ML estimates for possibly hypothetical materials.

ML-r²SCAN gives Sr8ZnAl2 (space group #12) an ωp of 1.52 eV.

ML-r2SCAN+rVV10 gives Mn2SiS6 (space group #12) (at 300 kelvin) an isotopically pure lattice thermal conductivity of 24.6 W/m·K.

ML-HSE06 + spin-orbit coupling predicts that CdS0.625Te0.375/AlAs0.5Sb0.5 on InP(001) (remark: this method failed a lab check) has a conduction band lineup (AlAs0.5Sb0.5 measured from CdS0.625Te0.375) of 0.91 eV.

ML-r²SCAN gives a SrSi/β-Ga2O3(-201) Schottky junction a specific interface energy γi of -3.72 J m⁻².

ML-r²SCAN gives Ir3Tc on amorphous Al2O3 (remark: a learned potential made the glass; this method failed a lab check) a WF_eff of 4.84 eV.

ML-r²SCAN gives Na3BrSe3Cl (space group #160) an ion-clamped dielectric constant of 3.99.

an ML model of a dielectric-dependent hybrid + spin-orbit coupling gives SrHfO3/Ca0.5Pb0.5Sn0.5Ti0.5O3, pseudomorphic on BiGa0.75In0.25O3(001) (remark: this method failed a lab check) a conduction band lineup (Ca0.5Pb0.5Sn0.5Ti0.5O3 measured from SrHfO3) of -1.45 eV.

an ML model of the study of adsorption in HSE06+D4 (starting from r2SCAN's structures) predicts that the (0 1 2) facet of ZrPt3Sn3 (space group #59) has a H* adsorption energy ΔE_ads (hybrid DFT, HSE06+D4) of -0.59 eV.

ML-r²SCAN predicts that K2PbZnO4 (space group P2/c) has an ion-clamped dielectric constant of 4.13.

ML-GW (G₀W₀@r2SCAN) gives VFe5AlSi3 (space group #160) an estimated energy band gap of 0.45 eV.

ML-r²SCAN gives CaIr2Si2 (space group I4/mmm) a formation energy of -1.05 eV per atom.

ML-r²SCAN gives RaPdSi (space group #14) a B0 of 53 GPa.

ML-r2SCAN+rVV10 gives AcCu3 (space group #62) a formation energy of -0.10 eV per atom.

ML-r²SCAN predicts that Fe74W5B21 metallic glass (at.%) (remark: a learned potential made the glass) has a ΔE_form of 0.07 eV per atom.

ML-r2SCAN with HSE06's shift predicts that a-(SiO2)0.964(Li2O)0.036 (remark: a learned potential made the glass; this method failed a lab check) has an estimated optical gap E_opt from Tauc extrapolation of 7.75 eV.

ML-r2SCAN with HSE06 band edges gives a RhGe/β-Ga2O3(100) Schottky junction (remark: this method failed a lab check) a ΦBn of 0.58 eV.

ML-r2SCAN and r2SCAN+rVV10 gives Tl2YP2S7 (space group #15) an ion-clamped dielectric constant of 5.59.

ML-r2SCAN+rVV10 with HSE06 band edges gives a TiB2(10-12) contact to Ag5SbS4(110) (remark: this method failed a lab check) a ΦBn of 0.57 eV.

ML-r2SCAN+rVV10 predicts that F-43m InP(110) on Pnna SnWO4(010) (remark: this method failed a lab check) has a work of interfacial separation of 0.42 J m⁻².

ML-r²SCAN predicts that Ac3ScS6 (space group #58) has a formation energy of -2.46 eV per atom.

ML-r²SCAN predicts that RuSb on SiGe(001) has a specific interface energy γi of 0.24 J m⁻².

ML-r2SCAN+rVV10 with HSE06 band edges predicts that NiF2(100) with a Si3Ge(112) [diamond structure (110)] overlayer has a valence band lineup (Si3Ge measured from NiF2) of 3.63 eV.

ML-r²SCAN gives TiMn8NbV2 (space group F-43m) a resistivity ρ at 300 K of 86 uOhm cm.

ML-r2SCAN+rVV10 gives ZrTe(11-20) grown on cubic C(100) (remark: this method failed a lab check) a work of interfacial separation of 2.92 J m⁻².

ML-r²SCAN predicts that Hf6Be2ZnPd3S15 (space group #13) has a B0 of 73 GPa.

an ML model of a dielectric-dependent hybrid + spin-orbit coupling gives β-Al0.25In0.25Ga1.5O3/β-Al1.5In0.5O3 on β-Ga2O3(−201) (remark: this method failed a lab check) a conduction band lineup (β-Al1.5In0.5O3 measured from β-Al0.25In0.25Ga1.5O3) of 0.89 eV.

ML-r2SCAN+U predicts that Li3Mn2Ni9S3O22 (space group #8) has an effective mass (holes) of 8.4 m₀.

ML-r²SCAN predicts that W3Sb on amorphous HfSiO4 (remark: a learned potential made the glass; this method failed a lab check) has a WF_eff of 4.58 eV.

ML-r²SCAN gives the Al impurity in Ta at T = 450 K a Gibbs energy of GB segregation of -0.60 eV.

ML-r²SCAN gives the (10-17) surface of CrGe9Te6S10 (space group R-3m) a work function of 5.13 eV.

ML-r2SCAN, quasi-harmonic to first order predicts that Lu3C2 (space group #164) has a r²SCAN orientation-averaged coefficient of linear thermal expansion at room temperature of 7.4 10⁻⁶/K.

ML-HSE predicts that Ba6Zr3Mn3O16 (space group #139) has a formation energy of -2.92 eV per atom.